Crystal  Space group  Functional  Remark  Estimated change in the smallest direct energy gap per unit volumetric strain [eV]
DyTb3Li4O8  Cmm2, no. 35  ML-DFT (r2SCAN)  4f levels left out  -1.89
TiLi2Te2H6O8  P3m1, no. 156  ML-r2SCAN+rVV10  -  1.31
ZnAgLaF6  P-31c, no. 163  ML-DFT (r2SCAN)  -  1.60
SrCaZr2O6  Pm  ML-DFT (r2SCAN)  -  -2.09